ML estimates for possibly hypothetical materials (not first-principles results):

[ML-DFT-r2SCAN] Co9Ta3PuB4(02-21) slab in R3: work function = 4.12 eV